Values estimated by a neural network for known or invented materials (not first-principles results)

With ML-r2SCAN meta-GGA, we obtain for Mg3Rh3Ga2 [Pmmm] a formation enthalpy of -0.56 eV per atom. Calculations on AlPd2 [P6_3/mmc] with ML-r2SCAN meta-GGA yield a formation enthalpy of -0.70 eV per atom.